Surrogate-model predictions

estimated r²SCAN+rVV10 run on Pt2Si3(10-10) (P6_3/mmc)/Ge(100) (Fd-3m) junction (remark: this method failed a lab check: work of separation) finished: work of separation = 1.92 J m-2
estimated r²SCAN+rVV10 run on Au(110) (Fm-3m)/Ag2BaGeS4(110) (I-42m) junction (remark: this method failed a lab check: work of separation) finished: work of separation = 1.37 J m-2
estimated r²SCAN+rVV10 run on ThN(100) (Fm-3m)/CuGaS2(101) (I-42d) junction (remark: this method failed a lab check: work of separation) finished: work of separation = 1.92 J m-2
estimated r²SCAN+rVV10 run on Li(100) (Im-3m)/KBr(100) (Fm-3m) junction (remark: this method failed a lab check: work of separation) finished: work of separation = 0.22 J m-2